## amorphous As25Ge23S29Si23
ML-r²SCAN+D3 results
remark: a learned potential made the glass
estimated gap without tail states: 1.57 eV

## amorphous Sb69Ta31 oxide
ML-DFT-r2SCAN results
remark: a learned potential made the glass
estimated gap with tail states: 2.81 eV